| crystal | theory | remark | electron barrier [eV] |
|---|---|---|---|
| ErS contact to Ge (111) | ML-r2SCAN with HSE06 band edges | this method failed a lab check; 4f levels left out | 0.6 |
| Yb contact to F-terminated diamond (110) | ML-r2SCAN with HSE06 band edges | this method failed a lab check | 0.9 |
| PtSn contact to Si (100) | ML-r2SCAN with HSE06 band edges | this method failed a lab check | 0.7 |
| ScSi contact to O-terminated diamond (111) | ML-r2SCAN with HSE06 band edges | this method failed a lab check | 3.2 |
| VAu2 on O-terminated diamond(111) | ML-r2SCAN with HSE06 band edges | this method failed a lab check | 3.6 |
| VAu2 on GaAs(110) | ML-r2SCAN with HSE06 band edges | this method failed a lab check | 0.7 |
| Fe5Si3 on AlGaN2(0001) | ML-r2SCAN with HSE06 band edges | this method failed a lab check | 1.7 |
| RhGa contact to 4H-SiC (0001) | ML-r2SCAN with HSE06 band edges | this method failed a lab check | 1.5 |
| TaV2 contact to InAlP2 (001) | ML-r2SCAN with HSE06 band edges | this method failed a lab check | 1.1 |
| PdSn contact to AlGaN2 (0001) | ML-r2SCAN with HSE06 band edges | this method failed a lab check | 1.7 |
| Sc contact to BAs (110) | ML-r2SCAN with HSE06 band edges | this method failed a lab check | 1.3 |
| Sc5Si3 on β-Ga2O3(100) | ML-r2SCAN with HSE06 band edges | this method failed a lab check | 0.0 |
| Zr5Pb3 contact to InGaP2 (001) | ML-r2SCAN with HSE06 band edges | this method failed a lab check | 0.7 |
| ScGe on InP(001) | ML-r2SCAN with HSE06 band edges | this method failed a lab check | 0.2 |
| ErAs on 6H-SiC(0001) | ML-r2SCAN with HSE06 band edges | this method failed a lab check; 4f levels left out | 1.4 |
| Zr5Ge3 contact to Si (100), with F segregation | ML-r2SCAN with HSE06 band edges | this method failed a lab check | 0.3 |